A fitted model's guesses:

Task: estimate the ML-r²SCAN+rVV10 with HSE06 band edges result for Ga(010)/In2O3(110) (bixbyite structure).
Answer: electron barrier -0.4 eV

Task: estimate the ML-r2SCAN result for Y7ZnHf8N16 (space group P-1).
Answer: formation energy -1.8 eV per atom